Machine-learning estimates, not calculations

α-Al2O3 [R-3c, #167], complex of calcium incorporated on the aluminum sublattice and scandium incorporated on the aluminum sublattice | surrogate DFT-HSE06 (remark: shallow levels aren't counted) | transition level above valence band (+2/+1): 0.18 eV
α-quartz GeO2, complex of yttrium incorporated on the germanium sublattice and zinc incorporated on the germanium sublattice | estimated DFT-HSE06 | binding energy (positive if they attract) (Fermi level at mid-gap): 0.2 eV
m-O2Zr, complex of calcium incorporated on the zirconium sublattice and nickel in an interstitial position | ML-predicted DFT-HSE06 | binding energy (positive if they attract) (Fermi level at mid-gap): 0.91 eV
cubic AlAs, complex of carbon incorporated on the aluminum sublattice and indium incorporated on the aluminum sublattice | surrogate DFT-HSE06 | binding energy (positive if they attract) (C_Al(+1) + In_Al(0) → C_Al–In_Al(+1)): 0.19 eV
4H-CSi, complex of rhenium incorporated on the carbon sublattice and vanadium in an interstitial position | ML-estimated DFT-HSE06 (remark: shallow levels aren't counted) | transition level above valence band (+4/+3): 0.7 eV
zinc-blende Si0.5Ge0.5 [F-43m, #216], complex of aluminum incorporated on the germanium sublattice and phosphorus incorporated on the germanium sublattice, alloy in an ordered configuration | ML-estimated DFT-HSE06 | binding energy (positive if they attract) (Al_Ge(-1) + P_Ge(+1) → Al_Ge–P_Ge(0)): 0.36 eV
monoclinic Ga2O3, complex of iodine incorporated on the oxygen sublattice and titanium incorporated on the gallium sublattice | estimated DFT-HSE06 | binding energy (positive if they attract) (Fermi level at the host's own trapped hole's level): -0.85 eV
zinc-blende InP [F-43m], Si on In's site next to interstitial Cl | estimated DFT-HSE06 | binding energy (positive if they attract) (Si_In(+1) + Cl_i(+1) → Si_In–Cl_i(+2)): 0.01 eV
wurtzite GaN [P63mc], interstitial Mn next to interstitial N | ML-predicted DFT-HSE06 | binding energy (positive if they attract) (Mn_i(+1) + N_i(0) → Mn_i–N_i(+1)): 1.86 eV
CuAu-I ordered In0.5Ga0.5As, complex of an arsenic antisite on the indium site and cadmium incorporated on the indium sublattice, alloy in an ordered configuration | ML-estimated DFT-HSE06 (remark: shallow levels aren't counted) | transition level above valence band (+1/0): 0.57 eV
o-HfO2 [Pca21, #29], complex of an oxygen vacancy defect and the hafnium self-interstitial | surrogate DFT-HSE06 (remark: shallow levels aren't counted) | transition level above valence band (-3/-4): 5.66 eV
ceria (CeO2), complex of iron incorporated on the cerium sublattice and a cerium vacancy defect | estimated DFT-HSE06 (remark: shallow levels aren't counted) | transition level above valence band (-1/-2): 1.44 eV
bixbyite O3Sc2, interstitial nitrogen (N_i) diffusion, charge state +1 | ML-estimated DFT-r2SCAN | migration barrier: 1.73 eV
rutile O2Ti, complex of lanthanum incorporated on the titanium sublattice and strontium incorporated on the titanium sublattice | ML-DFT-HSE06 | binding energy (positive if they attract) (La_Ti(+1) + Sr_Ti(0) → La_Ti–Sr_Ti(+1)): 0.47 eV
wurtzite BeO, vacancy-mediated molybdenum diffusion on the beryllium sublattice, charge state -2 | ML-predicted DFT-r2SCAN | migration barrier: 2.47 eV
C [Fd-3m, #227], complex of a substitutional silicon dopant and a substitutional tin dopant | ML-DFT-HSE06 | binding energy (positive if they attract) (between neutral defects): -3.18 eV
α-quartz SiO2 [P3221], K on Si's site next to interstitial O | ML-estimated DFT-HSE06 (remark: shallow levels aren't counted) | transition level above valence band (+2/+1): 0.68 eV
2H-MoS2, complex of indium incorporated on the molybdenum sublattice and titanium incorporated on the molybdenum sublattice | ML-predicted DFT-HSE06 | binding energy (positive if they attract) (In_Mo(-2) + Ti_Mo(-1) → In_Mo–Ti_Mo(-3)): -0.6 eV
α-Ge, complex of a substitutional selenium dopant and hydrogen in an interstitial position | surrogate DFT-HSE06 | binding energy (positive if they attract) (between neutral defects): 1.91 eV
GaInO4Zn [P2/m, #10], complex of yttrium incorporated on the gallium sublattice and a zinc vacancy defect, alloy in an ordered configuration | estimated DFT-HSE06 | binding energy (positive if they attract) (Fermi level at mid-gap): 0.34 eV
hexagonal La2O3 [P-3m1, #164], complex of chlorine incorporated on the oxygen sublattice and molybdenum incorporated on the lanthanum sublattice | surrogate DFT-HSE06 | binding energy (positive if they attract) (Cl_O(+1) + Mo_La(+2) → Cl_O–Mo_La(+3)): 0.4 eV
cubic AsGa, complex of magnesium incorporated on the gallium sublattice and tantalum incorporated on the gallium sublattice | surrogate DFT-HSE06 | binding energy (positive if they attract) (between neutral defects): 1.29 eV
bixbyite O3Y2, interstitial palladium (Pd_i) diffusion, charge state +1 | ML-estimated DFT-HSE06 | migration barrier: 0.87 eV
zinc-blende GaP, interstitial germanium (Ge_i) diffusion, charge state 0 | estimated DFT-HSE06 | migration barrier: 0.82 eV
cubic BAs [F-43m], Te on As's site next to a vacancy of B | surrogate DFT-HSE06 | binding energy (positive if they attract) (Te_As(+1) + v_B(-1) → Te_As–v_B(0)): 1.62 eV
bixbyite In2O3, complex of calcium incorporated on the indium sublattice and phosphorus incorporated on the oxygen sublattice | ML-predicted DFT-HSE06 | binding energy (positive if they attract) (Ca_In(-1) + P_O(+5) → Ca_In–P_O(+4)): 2.54 eV
MgO [Fm-3m, #225], complex of nitrogen incorporated on the oxygen sublattice and zirconium incorporated on the magnesium sublattice | estimated DFT-HSE06 | binding energy (positive if they attract) (N_O(-1) + Zr_Mg(+2) → N_O–Zr_Mg(+1)): 1.9 eV
ordered Hf0.5Zr0.5O2 [Pc, #7], complex of calcium incorporated on the hafnium sublattice and tellurium incorporated on the oxygen sublattice, alloy in an ordered configuration | ML-estimated DFT-HSE06 | binding energy (positive if they attract) (Fermi level at the host's own trapped hole's level): 2.17 eV
HfSiO4 [I41/amd], Al on Si's site next to Lu on Hf's site | ML-DFT-HSE06 | binding energy (positive if they attract) (Al_Si(0) + Lu_Hf(-1) → Al_Si–Lu_Hf(-1)): 0.12 eV
wurtzite AlN [P63mc], C on N's site next to Lu on Al's site | ML-predicted DFT-HSE06 (remark: shallow levels aren't counted) | transition level above valence band (+1/0): 0.62 eV
wurtzite OZn, complex of silicon incorporated on the zinc sublattice and nitrogen in an interstitial position | ML-DFT-HSE06 | binding energy (positive if they attract) (Si_Zn(+2) + N_i(-1) → Si_Zn–N_i(+1)): 1.78 eV
rhombohedral AlLaO3, interstitial sulfur (S_i) diffusion, charge state 0 | ML-estimated DFT-HSE06 | migration barrier: 1.33 eV